Machine-learning estimates, not calculations

Formula; Method; Work of separation [J/m2]
InGaP₂(100) [zincblende (110)]/Ca₃WO₆(101̄) interface; ML-estimated r²SCAN+rVV10; 1.26